Approximate values from a learned model for materials that may not exist (not simulated directly)

1. Cu6Sn5(110) [C2/c] with an Ag2SeO4(011) [Fddd] overlayer: ML-r2SCAN+rVV10 (remark: this method failed a lab check) work of separation W_sep 1.44 J m⁻²
2. triclinic C18H30O2 (No. 2): ML-r2SCAN B0 10.8 GPa
3. monoclinic ScTaO4 (No. 13), interstitial K (K_i): an ML model of the study of a defect (r2SCAN, against HSE06's band edges) (remark: further charges may be stable) E_form (mid-gap Fermi level, growth conditions favoring the defect) 5.26 eV
4. monoclinic Pr2Si2S7 (10-4) (No. 14): ML-r2SCAN+rVV10 (remark: 4f levels left out) ionization potential (IP) 6.09 eV
5. tetragonal Zn2GeTe4 (No. 121): ML-r2SCAN+rVV10 αV/3 at 300 K 10.3 10⁻⁶/K
6. monoclinic Am4Ta3V9O36 (001) (No. 8): ML-r2SCAN ionization potential (IP) 6.51 eV
7. orthorhombic Tl2Cr3O12 (No. 60), neutral missing Cr atom (v_Cr), Cr-rich: ML-r2SCAN ΔEf 9.51 eV
8. melt-quenched amorphous SnAlGaOx (Sn:Al:Ga = 70:18:12): ML-r2SCAN+rVV10 (remark: a learned potential made the glass) density (d) 6.03 g cm⁻³
9. BaZrS3 (Pm-3m): ML-r2SCAN and r2SCAN+rVV10 static dielectric constant 84
10. monoclinic YIn5Ga15BiAs22 (No. 5), Bi vacancy hopping, ion charge: 3, path: the easiest: ML-r2SCAN+rVV10 on a learned potential's paths migration barrier 2.01 eV
11. tetragonal CoRhIn4 (No. 123): ML-r2SCAN rigidity modulus 42.8 GPa
12. monoclinic BaScGaSbO5 (No. 7): ML-PBEsol+U ion-clamped dielectric constant 4.91